| Formula | Symmetry | Case | Theory | Remark | Transition level above valence band (0/-1) [eV] |
|---|---|---|---|---|---|
| CdMgTe2 | Cm | tin substituting for magnesium (SnMg) | ML-HSE06 hybrid DFT | further charges may be stable | 2.2 |